{"compound": "C2/m NbSb2(001) on Pmmm KAuO2(011)", "method": "ML-r2SCAN+rVV10", "remark": "this method failed a lab check", "separation work [J m-2]": 2.58}
{"compound": "La5YGe4", "space_group": "No. 82", "method": "ML-r2SCAN", "ωp [eV]": 1.24}